Surrogate-model predictions

CuGaO₂(01-12) deposited on Sr₂In₂O₅(100) | ML-r²SCAN+rVV10 | work of separation: 1.44 J m⁻²
TmAu(111) deposited on YOF(0001) | ML-r²SCAN+rVV10 (remark: this method failed a lab check: work of separation) | work of separation: 0.91 J m⁻²
HfSiO₄(101) deposited on CuRhO₂(01-12) | ML-r²SCAN+rVV10 | work of separation: 1.39 J m⁻²
Mg₂Si(110) deposited on KO(010) | ML-r²SCAN+rVV10 | work of separation: 0.73 J m⁻²
LuIr₂(111) deposited on hexagonal Co(10-11) | ML-r²SCAN+rVV10 | work of separation: 4.11 J m⁻²
trigonal SiO₂(10-10) deposited on Ta₂O₅(100) | ML-r²SCAN+rVV10 | work of separation: 3.44 J m⁻²
BiOCl(001) deposited on YScO₃(100) | ML-r²SCAN+rVV10 | work of separation: 0.38 J m⁻²
Pt₃Si(11-1) deposited on TmIn₃(100) | ML-r²SCAN+rVV10 | work of separation: 3.12 J m⁻²
P63/mmc Hf(0001) on P-62m Pd2Si(0001) | ML-r²SCAN+rVV10 | work of separation: 4.37 J m⁻²
SnF₃(100) deposited on SrTiO₃(100) | ML-r²SCAN+rVV10 | work of separation: 1.06 J m⁻²
Al(100) deposited on TiW(111) [bcc (111)] | ML-r²SCAN+rVV10 | work of separation: 4 J m⁻²
interface between Pt(001) and MgTiO₃(0001) | ML-r²SCAN+rVV10 (remark: this method failed a lab check: a work of adhesion's change between two substrates) | work of separation: 1.05 J m⁻²
interface between Pd(001) and TaN-terminated Ta₂N(−12−11) | ML-r²SCAN+rVV10 (remark: this method has passed no lab check, and failed one on pairs that react) | work of separation: 4.61 J m⁻²
Ba₃P₂O₈(0001) deposited on SrMg₂Bi₂(0001) | ML-r²SCAN+rVV10 | work of separation: 0.55 J m⁻²
R-3m CdCl2(0001) on Pc Ag2ZnSiS4(010) | ML-r²SCAN+rVV10 | work of separation: 0.25 J m⁻²
PrPt₂(100) deposited on YPt₂(100) | ML-r²SCAN+rVV10 | work of separation: 4.15 J m⁻²
Im-3m Nb(110) on R-3m CaCN2(01-12) | ML-r²SCAN+rVV10 (remark: this method failed a lab check: work of separation) | work of separation: 1.12 J m⁻²
AuSn(10-10) deposited on KSmS₂(10-14) | ML-r²SCAN+rVV10 (remark: this method failed a lab check: work of separation) | work of separation: 0.67 J m⁻²
TaIr₃(111) deposited on Ta₃AlC₂(0001) | ML-r²SCAN+rVV10 | work of separation: 5.9 J m⁻²
P6/mmm LaZn5(0001) on Fm-3m SrF2(111) | ML-r²SCAN+rVV10 (remark: this method failed a lab check: work of separation) | work of separation: 0.54 J m⁻²
YPt₃(111) deposited on BaCu₂O₂(100) | ML-r²SCAN+rVV10 (remark: this method failed a lab check: work of separation) | work of separation: 1.75 J m⁻²
Rh(110) deposited on Sr₂Ge(001) | ML-r²SCAN+rVV10 (remark: this method failed a lab check: work of separation) | work of separation: 2.59 J m⁻²
I4/mcm Cr5B3(112) on C2/m As2Te3(001) | ML-r²SCAN+rVV10 (remark: this method failed a lab check: work of separation) | work of separation: 3.11 J m⁻²
Im-3m Ta(110) on P-4m2 AlInAs2(100) [zincblende (110)] | ML-r²SCAN+rVV10 (remark: this method failed a lab check: work of separation) | work of separation: 2.73 J m⁻²
AgScSe₂(0001) deposited on hexagonal CdSe(11-20) | ML-r²SCAN+rVV10 | work of separation: 0.71 J m⁻²
Ag(100) deposited on CoAsS(010) | ML-r²SCAN+rVV10 (remark: this method failed a lab check: work of separation) | work of separation: 1.29 J m⁻²
MoB(001) deposited on TlBiS₂(10-11) | ML-r²SCAN+rVV10 (remark: this method failed a lab check: work of separation) | work of separation: 1.09 J m⁻²
Sn(101) deposited on YCu₅(0001) | ML-r²SCAN+rVV10 | work of separation: 2.3 J m⁻²
In(001) deposited on CoF₂(110) | ML-r²SCAN+rVV10 (remark: this method failed a lab check: work of separation) | work of separation: 0.61 J m⁻²
interface between CuAu(101) and O-terminated PtCoO₂(01−11) | ML-r²SCAN+rVV10 (remark: this method has passed no lab check, and failed one on pairs that react) | work of separation: 1.8 J m⁻²
Rh(100) deposited on PrPt₂(110) | ML-r²SCAN+rVV10 | work of separation: 4.21 J m⁻²
P4/mmm CoPt(101) on Pnma MoGe2(001) | ML-r²SCAN+rVV10 | work of separation: 3.42 J m⁻²